TeH2C8Br6N4O (P21/c) was studied in ML-r²SCAN+rVV10, where its atomization energy per atom equals 4.4 eV atom⁻¹.
Within ML-r2SCAN, PbGe₂O₆ (P321) is found to have an atomization energy per atom of 4.5 eV atom⁻¹.
CuCdScS₃ (R3m) was studied in ML-r2SCAN, where its atomization energy per atom equals 4.2 eV atom⁻¹.
Li16Al15AsTe8Se24 (P1) was studied in ML-r2SCAN, where its atomization energy per atom equals 3.6 eV atom⁻¹.
Within ML-r2SCAN, Ca3YbCr2O9 (P-3m1) is found to have an atomization energy per atom of 5.6 eV atom⁻¹.
Ca4InN3 (P4mm) was studied in ML-r2SCAN, where its atomization energy per atom equals 4.0 eV atom⁻¹.
Ag₂RhBr₆ (P3̄1m) was studied in ML-r²SCAN+rVV10, where its atomization energy per atom equals 2.8 eV atom⁻¹.
Sn₂SiS₆ (C2) was studied in ML-r2SCAN, where its atomization energy per atom equals 3.7 eV atom⁻¹.
Within ML-r2SCAN, GdIn31O48 (R-3) is found to have an atomization energy per atom of 4.5 eV atom⁻¹.
Within ML-r²SCAN+rVV10, CsRb₂Cl₃ (Cmcm) is found to have an atomization energy per atom of 3.3 eV atom⁻¹.
Within ML-r2SCAN, Ta₄CrMn (P4̄m2) is found to have an atomization energy per atom of 6.3 eV atom⁻¹.
Within ML-r2SCAN, MgRuIrZn (I4̄m2) is found to have an atomization energy per atom of 4.2 eV atom⁻¹.